Machine-learning estimates, not calculations

{"compound": "polar orthorhombic HfO2", "system": "F_O-Cr_i pair", "method": "estimated HSE06", "equilibrium binding energy at the host's own trapped hole's level [eV]": -0.65}
{"compound": "3C-SiC", "system": "antimony on the silicon site paired with a copper atom at an interstitial site", "method": "ML-predicted HSE06", "complex binding energy, Sb_Si(+1) + Cu_i(-1) → Sb_Si–Cu_i(0) [eV]": 0.65}